Within ML-r²SCAN+rVV10 with HSE06 band edges, Cu(001) bonded to LiF(001) is found to have a barrier height Φ$_{Bn}$ of 6.22 eV.